Wherever a method is named below, the value is a machine-learned estimate of what it would give, not a calculation or measurement. Some random noise has been added.

As for As occupying one Si site at the junction of HfSi and SiGe(001) (remark: an idealized interface), the best-site segregation energy (interface minus semiconductor interior) with surrogate r2SCAN comes out at -1.1 eV.
If you need the segregation energy (negative when the best interface site is more stable than a site inside the semiconductor) for one Hf atom in an interstitial position at an interface site in the Ti2In5/Si(001) stack (remark: an idealized interface), surrogate r2SCAN gives about -3.29 eV.
For an extra Cu atom between lattice sites sitting between the LaOs2 film and the Si(111) surface (remark: an idealized interface), the surrogate r2SCAN interface segregation energy is -1.3 eV.
For the TaAl3/Si(001) interface with Zn on a host lattice site (remark: an idealized interface), the dopant segregation energy expected from surrogate r2SCAN is -2.0 eV.
Using surrogate r2SCAN, we find that the energy of segregation (dopant at the optimal interface site minus dopant in the semiconductor) for interstitial Mn at the interface of V3Sn (relaxed from COD 1540204) on Si(111) (remark: an idealized interface) is -2.5 eV.
We report the surrogate r2SCAN segregation energy (energy change on moving the dopant from inside the semiconductor to its most stable interface site) for C at an interstitial site at the interface of Si(111) with an overlayer of LaIr5 (remark: an idealized interface) as -2.7 eV.
The value we adopt for the surrogate r2SCAN interfacial segregation energy of an extra Mn atom between lattice sites at the plane of contact between amorphous TiO2 and Si(001) (remark: an idealized interface; a learned potential made the glass) is about 0.3 eV.
Property: interfacial segregation energy (energy at the preferred interface site, taking the semiconductor interior as zero); system: a single N interstitial at the junction of Na and SiGe(001) (remark: an idealized interface); surrogate r2SCAN value: -1.4 eV.
Next is P on a host lattice site in the interfacial region of Ti2Pd/Ge(111) (remark: an idealized interface), where surrogate r2SCAN puts the bulk-to-interface transfer energy (dopant energy at the best interface site minus that in the semiconductor) at -1.4 eV.
If you need the segregation energy (dopant energy at the best interface site minus that inside the semiconductor) for the Zn-on-Si substitution sitting between the TaRu (relaxed from COD 1523017) film and the Si(111) surface (remark: an idealized interface), surrogate r2SCAN gives -1.8 eV.
